Calculated results with some random noise added

crystal; space group; system; functional; remark; result
monoclinic HfO2; P21/c; Al_Hf-V_O complex; approximate HSE06; -; stabilization energy of the pair in Al_Hf(-1) + v_O(+2) → Al_Hf–v_O(+1) 1.18 eV
2H-AlN; -; Hf replacing an Al atom paired with O substituting for N; approximate HSE06; -; fixed-charge binding energy for Hf_Al(0) + O_N(-1) → Hf_Al–O_N(-1) 1.23 eV
monoclinic Ga2O3; -; Fe_Ga substitution paired with a lithium atom at an interstitial site; approximate HSE06; -; pair binding energy at total charge +2 -0.26 eV
silicon; -; single Al atom replacing Si adjacent to C occupying one Si site; approximate HSE06; -; binding energy in the neutral charge state 0.66 eV
4H-SiC; P63mc; first-neighbour pair formed by As at a site normally held by Si and the Si_C substitutional defect; approximate HSE06; "As_Si–Si_C(+1) can rearrange into a lower defect; As_Si–Si_C can rearrange into a lower defect"; binding energy of the neutral pair 0.5 eV
hafnon, HfSiO4; -; F substituting for O paired with Si substituting for Hf; approximate HSE06; "F_O–Si_Hf(-5) can rearrange into a lower defect; some electrons of F_O–Si_Hf(-5) may be the host's own; F_O–Si_Hf(-5) may not be converged; the host may rearrange around F_O(-1)"; binding energy (positive if they attract) (Fermi level at the conduction band's bottom) -0.52 eV
HfZrO4; Pc; Ga_Hf-Ta_Hf pair, an ordered alloy; approximate HSE06; "the host may rearrange around Ga_Hf–Ta_Hf(+2); the host may rearrange around Ga_Hf(+1)"; energy gain upon Ga_Hf(+1) + Ta_Hf(+1) → Ga_Hf–Ta_Hf(+2) -0.62 eV
zinc-blende GaAs; -; Be on Ga's site next to Sn on Ga's site; approximate HSE06; -; binding energy with pair and constituents neutral 1.21 eV
sapphire (Al2O3); -; C on O's site next to C on O's site; approximate HSE06; a level of C_O–C_O may be missing; binding energy (positive if they attract) (C_O(-1) + C_O(-1) → C_O–C_O(-2)) 1.07 eV